None of the values below was calculated or measured; each is a machine-learned estimate of what the named method would yield. Some random noise has been added.

Within ML-estimated HSE06, the pairing energy (isolated neutral defects minus neutral pair, positive if bound) for the nearest-neighbour configuration of Ti substituting for Sc and a vacancy on the O sublattice in bixbyite Sc2O3 comes to -0.6 eV.
Density functional theory with ML-estimated HSE06 puts the neutral-pair binding energy for the Si_As substitutional defect adjacent to an interstitial Cr atom in zinc-blende GaAs at 1.8 eV.
In this work, the pair binding energy (energy of the isolated neutral defects minus that of the neutral pair) for a defect pair in monolayer MoS2 with Se substituting for S next to Ta on the Mo sublattice at the ML-estimated HSE06 level is 0.7 eV.
In ML-estimated HSE06, the binding energy associated with the first-neighbour pair formed by an interstitial N atom and Se at a site normally held by O in tetragonal SrTiO3 (remark: all defects neutral) is 0.00 eV.
The ML-estimated HSE06 prediction for the neutral complex binding energy of substitutional Ru on the Mo site next to Ru at a site normally held by Mo in monolayer MoS2 is 1.18 eV.
According to ML-estimated HSE06, the pairwise binding energy for interstitial B in the first coordination shell of interstitial H in wurtzite AlN (remark: all defects neutral) equals about 2.7 eV.
Here the binding energy (drop in energy from two distant neutral defects to one neutral pair) for a pair of adjacent defects in monolayer MoS2 comprising the vanadium adatom and a single Al adatom is given by ML-estimated HSE06 as about 2.35 eV.
At the ML-estimated HSE06 level, the pairing energy (isolated neutral defects minus neutral pair, positive if bound) for one B atom in an interstitial position and substitutional Re on the Al site in adjacent positions in the Al2O3 (C2/m) lattice is about 2.4 eV.
Evaluating the pair stabilization energy (energy saved by combining two neutral defects into a neutral complex) for In2O3 containing the Na interstitial and one vanadium atom in an interstitial position as nearest neighbours with ML-estimated HSE06 gives about -0.1 eV.
The ML-estimated HSE06 number for the pairing energy (isolated neutral defects minus neutral pair, positive if bound) of the centre in GaSb (F-43m) resulting from the capture of an extra W atom between lattice sites by the Sb monovacancy is 1.9 eV.
Next is zircon, ZrSiO4 containing one S atom in an interstitial position and Se on the O sublattice as nearest neighbours, where ML-estimated HSE06 puts the pair stabilization energy (energy saved by combining two neutral defects into a neutral complex) at 0.96 eV.
The value we adopt for the ML-estimated HSE06 binding energy (energy released when two neutral defects form a neutral pair) of the nearest-neighbour pair of Pd substituting for Ti and the Ti monovacancy in TiO2 (P42/mnm) is 0.06 eV.
